Learned estimates of DFT results for materials that may not exist

With ML-r2SCAN meta-GGA, we obtain for the (010) surface of BeScAlTiO6 (space group Pna21) (from the bulk band edges) an EA of 3.98 eV.